# Values estimated by a neural network for possibly hypothetical materials (not simulated directly)

ML-r2SCAN+U run on Se2CaO5 (space group Ama2) finished: mean electron effective mass = 1.70 m_e
ML-r²SCAN run on ω-Ti, dilute Fe impurity finished: heat of solution from its element = 0.57 eV
ML-r²SCAN run on Cu3AgIn (space group C2/m) finished: formation energy = 0.04 eV/atom
ML-r2SCAN+rVV10 run on orthorhombic perovskite-type CaZrO₃(001) with a Ni(001) overlayer (remark: this method failed a lab check) finished: work of separation = 1.74 J/m²
ML-r2SCAN+rVV10 with HSE06 band edges run on Pm-3m PdCu3(110) on P4/nmm Ba2OTe(001) (remark: this method failed a lab check) finished: electron barrier = 0.52 eV
ML-r2SCAN+rVV10, quasi-harmonic to first order run on AgV2Te4 (space group Fd-3m) finished: mean linear thermal expansion at 300 K by r2SCAN = 10.1 10⁻⁶/K
ML-r2SCAN+rVV10 run on CaYSi₂ (space group R3m) finished: shear modulus = 47.9 GPa
ML-r2SCAN+rVV10 run on monolayer InSe on graphite finished: unrelaxed work of separation = 0.26 J/m²
ML-r2SCAN+rVV10 run on K₂Te (space group Pnma), for T = 300 K finished: isotopically pure lattice thermal conductivity = 0.65 W/(m K)
ML-r²SCAN run on Ca₃ScPd₃Rh₂ (space group Pnma), Ca_Pd–Pd_Ca double antisite, charge: 0 finished: energy to exchange two nearby atoms = 1.66 eV
ML-HSE06 run on amorphous silicon yttrium oxide (Si₀.₇₅Y₀.₂₅O₁.₈₇₅) (remark: a learned potential made the glass) finished: estimated gap with tail states = 5.89 eV
ML-r²SCAN run on a-Ni-N-Y (27 at.% N and 12 at.% Y, balance Ni) (remark: a learned potential made the glass; the modulus is about 15% above a fully relaxed glass's) finished: Young's modulus = 114 GPa